Machine-learning estimates, not calculations

quartz-type GeO2, F atom occupying an O site next to a Ti_Ge substitution by ML-predicted HSE06 => energy lowering upon pairing, F_O(+1) + Ti_Ge(0) → F_O–Ti_Ge(+1) 0.42 eV
cubic Y2O3 (Ia-3), Zn on Y's site next to Zn on Y's site by ML-estimated HSE06 => binding energy (positive if they attract) (Zn_Y(0) + Zn_Y(0) → Zn_Y–Zn_Y(0)) 1.11 eV
2H-WSe2, complex of oxygen on the selenium site and a manganese interstitial by ML-predicted HSE06 => neutral complex dissociation energy 0.16 eV
InGaZnO4 (P2/m), Zr on Zn's site next to interstitial Li, an ordered alloy by estimated HSE06 => charge-neutral pair binding energy -0.6 eV